ML-r2SCAN+rVV10 and r2SCAN gives ZrSiTe₄ (Cmc2₁, #36) an electron-polaron mass m_pol of 0.42 m0.